Values estimated by a neural network for possibly hypothetical materials:

ML-r2SCAN meta-GGA run on Cu2 In1 Zr1 in P6₃/mmc finished: smallest principal Drude plasma energy ħω_p = 3.28 eV
ML-r2SCAN meta-GGA run on Bi4 Mg1 Sc5 in P4/mmm finished: ρλ along the most favorable axis = 23.3 ×10⁻¹⁶ Ω m²
ML-HSE06 hybrid DFT run on Ag1 Ba1 F7 Zr1 in Pnma finished: predicted E_gap with SO coupling = 5.43 eV
ML-r2SCAN meta-GGA run on Au1 Rh2 Sn4 in R3̄m finished: average acoustic velocity = 2.14 km s⁻¹
ML-r2SCAN meta-GGA run on Al1 Ba2 O6 Ta1 in Fm3̄m finished: vib. free energy (1000 K) = -231 meV atom⁻¹
ML-r²SCAN+rVV10 run on Cl4 Li1 Mn1 Rb2 in Fddd finished: m_h* (DOS) = 8.8 m_e
ML-HSE06 + spin-orbit coupling run on CdS₁₋ₓTeₓ (x = 0.375)/AlₓGa₁₋ₓSb (x = 0.125) on CdSe(110) finished: predicted E_g(CdS₀.₆₂₅Te₀.₃₇₅) = 1.29 eV
ML-HSE06 + spin-orbit coupling run on In0.1875Ga0.8125Sb/In0.75Al0.25Sb on In0.4375Ga0.5625Sb(001) finished: predicted E_g(In₀.₇₅Al₀.₂₅Sb) = 0.558 eV